compound	symmetry	functional	estimated energy band gap [eV]
Na2CdCl4	Pbam	ML-r2SCAN+rVV10	4.3
MgBi	P-1	ML-r2SCAN	0.0
Co3CuC	Pm-3m	ML-r2SCAN	0.0
Sr3Zn4Si	Immm	ML-r2SCAN	0.0
Rb2KYBr6	P-1	ML-r2SCAN+rVV10	4.9
Ba2O	Pm	ML-r2SCAN	0.0
Bi3SeCl7	P3m1	ML-r2SCAN	2.9
Tl4YAc3S8	R-3m	ML-r2SCAN+rVV10	2.2